Machine-learning estimates, not calculations

Calculations on iron at a hafnium site beside barium on the hafnium site in monoclinic HfO2 with ML-estimated HSE06 yield a stabilization energy of the pair in Ba_Hf(0) + Fe_Hf(-1) → Ba_Hf–Fe_Hf(-1) of 1.21 eV.